Surrogate-model predictions for materials that may not exist (not first-principles results):

When lanthanum ruthenium palladium arsenide (La₂RuPdAs₂) in P-3m1 is calculated with ML-r2SCAN, the plasma frequency is 3.01 eV. We ran ML-r2SCAN+rVV10 on AgC2S2Pd6Cl6 in P-1 and found that its shear modulus G is 12.3 GPa. We ran ML-r2SCAN+D3 on amorphous Sb12As11Se77 (remark: a learned potential made the glass) and found that its ΔE_form is 0.00 eV atom⁻¹. We ran ML-r2SCAN on the (110) surface of RbC6O2Br4 in P212121 and found that its E_vac − E_VBM is 5.63 eV. When La4GeTe3 in Cmmm is calculated with ML-r2SCAN, the formation energy is -1.71 eV atom⁻¹. We ran ML-HSE06 + spin-orbit coupling on In0.5625Al0.4375P/In0.875Al0.125As on InP(001) (remark: this method failed a lab check) and found that its conduction band step from In₀.₅₆₂₅Al₀.₄₃₇₅P to In₀.₈₇₅Al₀.₁₂₅As is -0.69 eV. When ScLiSi in P-6m2 is calculated with ML-PBEsol, the intrinsic resistivity at 300 K is 38.9 micro-ohm cm. We ran ML-r2SCAN on AgInGeS4 in I-4 and found that its electronic dielectric permittivity εel (r2SCAN meta-GGA) is 5.79. When the InGaAs (In fraction 0.3125)–ZnMgSe (Zn fraction 0.0625) heterointerface, strained to In₀.₂₅Ga₀.₇₅As (001) is calculated with ML-HSE06 + spin-orbit coupling (remark: this method failed a lab check), the valence band step from Zn₀.₀₆₂₅Mg₀.₉₃₇₅Se to In₀.₃₁₂₅Ga₀.₆₈₇₅As is 1.75 eV. We ran ML-r2SCAN on the (201) surface of Ca2Tb in Pnma and found that its work function Φ is 2.94 eV. When SrMnGe4 in Pmma is calculated with ML-r2SCAN, the plasma frequency is 2.95 eV. We ran ML-r2SCAN on Ba₆SrYb₂Al₆O₁₈ in Pnnm and found that its estimated E_gap is 0.08 eV. We ran ML-HSE06 on a missing selenium atom in W₃TeSe₅ in P-62m (remark: further charges may be stable) and found that its donor level (+/0) above Ev is 0.30 eV. When RuAl(110) on Pd2Si(11−21) (Fe2P structure) is calculated with ML-r2SCAN+rVV10 (remark: this method failed a lab check), the work of separation is 3.56 J/m^2. We ran ML-r2SCAN+rVV10 on amorphous Si₀.₁₀₄B₀.₈₉₆:H (33 at.% H, mass density 1.876 g cm⁻³) (remark: a learned potential made the glass) and found that its per-atom formation energy is 0.11 eV atom⁻¹. We ran ML-r2SCAN with HSE06 band edges on C on P's site in BeGeP2 in I-42d (remark: further charges may be stable) and found that its acceptor level (0/−) above Ev is 0.05 eV.